Approximate values from a learned model for possibly hypothetical materials

MoAl5/SiGe (001) interface / ML-r2SCAN with HSE06 band edges (remark: this method failed a lab check) / n-type Schottky barrier height 0.63 eV